Output of a DFT surrogate for materials that may not exist (not calculations).

ML-r2SCAN+rVV10 run on film of TaMoN(001) on Mo₃Ga(110) (remark: this method failed a lab check) finished: ideal work of separation = 3.31 J/m2
ML-r2SCAN+rVV10 run on film of NbTe₄(100) on Ca₄Sb₂O(001) (remark: this method failed a lab check) finished: ideal work of separation = 0.48 J/m2
ML-r2SCAN+rVV10 run on film of Cr₃Si(110) on SiC(100) [F4̄3m], lattice match 2 (remark: this method failed a lab check) finished: ideal work of separation = 5.71 J/m2
ML-r2SCAN+rVV10 run on film of Sc₂C(0001) on AlInAs₂(100) [zincblende (110)] (remark: this method failed a lab check) finished: ideal work of separation = 2.37 J/m2
ML-r2SCAN+rVV10 run on film of MgGeP₂(100) on NdSF(001) (remark: this method failed a lab check) finished: ideal work of separation = 0.75 J/m2
ML-r2SCAN+rVV10 run on film of NaI(110) on TlBr(110) (remark: this method failed a lab check) finished: ideal work of separation = 0.39 J/m2
ML-r2SCAN+rVV10 run on film of ZnSnF₆(011̄2) on SnS₂(0001) (remark: this method failed a lab check) finished: ideal work of separation = 0.18 J/m2
ML-r2SCAN+rVV10 run on film of Si(111) on RbErO₂(0001) (remark: this method failed a lab check) finished: ideal work of separation = 0.45 J/m2